# Machine-learning estimates for known or invented materials (not simulated directly)

crystal & symmetry & case & theory & result \\
\hline
Sr3AlN3 & P63/m & temperature: 300 & ML-DFT (r2SCAN) & mean lattice thermal conductivity with one isotope of each element at 300 K by the Boltzmann equation in r2SCAN 5.4 W/(m K) \\
Al7Pb2GeSiSb7 & P3m1 & temperature: 300 & ML-r2SCAN+rVV10 & mean lattice thermal conductivity with one isotope of each element at 300 K by the Boltzmann equation in r2SCAN 11.1 W/(m K) \\
copper magnesium oxide (CuMgO2) & P63/mmc & - & ML-DFT (r2SCAN) & mean lattice thermal conductivity with one isotope of each element at 300 K by the Boltzmann equation in r2SCAN 28.7 W/(m K) \\
Pr2O2S & I4/mmm & temperature: 300 & ML-r2SCAN+rVV10 & mean lattice thermal conductivity with one isotope of each element at 300 K by the Boltzmann equation in r2SCAN 9.7 W/(m K) \\
Sc4Mo2S11O2 & P2/m & temperature: 300 & ML-DFT (r2SCAN) & mean lattice thermal conductivity with one isotope of each element at 300 K by the Boltzmann equation in r2SCAN 4.6 W/(m K) \\
Cs2Hg2ZnSnAs4 & C222 & temperature: 300 & ML-DFT (r2SCAN) & mean lattice thermal conductivity with one isotope of each element at 300 K by the Boltzmann equation in r2SCAN 0.55 W/(m K) \\
lanthanum yttrium bismuth telluride (LaYBi2Te6) & P-6m2 & at T = 300 K & ML-r2SCAN+rVV10 & isotopically pure lattice thermal conductivity 1.52 W/(m K) \\
Na2MgSiSe4 & I-4 & - & ML-r2SCAN+rVV10 & mean lattice thermal conductivity with one isotope of each element at 300 K by the Boltzmann equation in r2SCAN 0.74 W/(m K) \\
NaC6O2Br4 & P21/c & at T = 300 K & ML-r2SCAN+rVV10 & isotopically pure lattice thermal conductivity 0.99 W/(m K) \\
scandium platinum fluoride (ScPtF7) & P21/c & - & ML-DFT (r2SCAN) & mean lattice thermal conductivity with one isotope of each element at 300 K by the Boltzmann equation in r2SCAN 2.86 W/(m K) \\
plutonium lead oxide (Pu2Pb3O10) & Pbam & temperature: 300 & ML-DFT (r2SCAN) & mean lattice thermal conductivity with one isotope of each element at 300 K by the Boltzmann equation in r2SCAN 1.82 W/(m K) \\
ruthenium zirconium fluoride (RuZrF6) & R-3 & at T = 300 K & ML-r2SCAN+U & isotopically pure lattice thermal conductivity 4.3 W/(m K) \\
calcium magnesium cadmium oxide (Ca2Mg6CdO9) & Immm & at T = 300 K & ML-DFT (r2SCAN) & isotopically pure lattice thermal conductivity 7.6 W/(m K) \\
C8H12BrNO3 & P-1 & at 300 K & ML-DFT (r2SCAN) & isotopically pure lattice thermal conductivity 1.23 W/(m K) \\
barium zinc oxide (BaZn3O4) & Pmn21 & - & ML-DFT (r2SCAN) & mean lattice thermal conductivity with one isotope of each element at 300 K by the Boltzmann equation in r2SCAN 3.9 W/(m K) \\
Ag3Tl2AlSe6 & I-4 & at 300 K & ML-DFT (r2SCAN) & isotopically pure lattice thermal conductivity 0.42 W/(m K) \\